Surrogate-model predictions

estimated HSE06 hybrid DFT run on anatase TiO2 [I41/amd], C on Ti's site next to Na on Ti's site finished: binding energy of the complex (Fermi energy at mid-gap, isolated defects minus complex) = 0.82 eV